According to ML-r²SCAN+rVV10, Fm-3m K2S(111) on Pnnm CaBr2(110) has an interfacial dipole shift of -0.64 eV.